Estimates from a network trained on simulations for possibly hypothetical materials (not first-principles results).

Crystal & Symmetry & Case & Functional & Remark & Result \\
\hline
Cu & - & dilute Ir solute & ML-r2SCAN & - & ΔH$_{sol}$ (elemental solute reference) 0.34 eV \\
Tl4Np3US8 & R-3m & - & ML-r2SCAN & - & electron effective mass m* 0.92 m0 \\
PbHf0.75Sn0.25O3/K0.5Ag0.5NbO3 on Ba0.5Pb0.5Sn0.5Ti0.5O3(001) & - & - & an ML model of a dielectric-dependent hybrid + spin-orbit coupling & this method failed a lab check & conduction band lineup (K$_{0.5}$Ag$_{0.5}$NbO$_{3}$ measured from PbHf$_{0.75}$Sn$_{0.25}$O$_{3}$) -1.10 eV \\
Pb$_{2}$TiO$_{3}$(TeO$_{3}$) & R3, rhombohedral & - & ML-HSE06 & - & optical dielectric constant 5.15 \\
Zr & P6$_{3}$/mmc, hexagonal & dilute Ga solute & ML-r2SCAN & - & ΔH$_{sol}$ (elemental solute reference) -0.88 eV \\
Rb4BeO3 & P-1 & (010) surface, from the bulk band edges & ML-HSE06 & - & valence band maximum below the vacuum level 2.49 eV \\
Hg$_{0.25}$Cd$_{0.75}$Se$_{0.0625}$Te$_{0.9375}$/Mg$_{0.4375}$Hg$_{0.5625}$Te, strained to CdTe (001) & - & - & ML-HSE06 + spin-orbit coupling & this method failed a lab check & conduction band lineup (Hg$_{0.5625}$Mg$_{0.4375}$Te measured from Hg$_{0.25}$Cd$_{0.75}$Se$_{0.0625}$Te$_{0.9375}$) 0.11 eV \\
KCl(100) with a MnGa(001) overlayer & - & - & ML-r2SCAN+rVV10 & this method failed a lab check & interface separation energy 0.38 J/m² \\
YMgPd$_{2}$Ga$_{2}$ & P-3m1, trigonal & - & ML-r2SCAN & - & formation energy from the elements -0.78 eV per atom \\
BaCaSnS$_{4}$ & P2$_{1}$/m, monoclinic & - & ML-HSE06 & - & predicted bandgap energy 3.03 eV \\
AlTaO$_{4}$ & C2/m, monoclinic & Ta self-interstitial ($\mathrm{Ta_{i}}$) & ML-DD-RSH-CAM & further charges may be stable & (-/0) defect level above the top of the valence band 6.27 eV \\
PtGa$_{2}$–Si(111) interface, with Y segregated at the interface & - & - & ML-r2SCAN with HSE06 band edges & this method failed a lab check & n-type Schottky barrier height 0.55 eV \\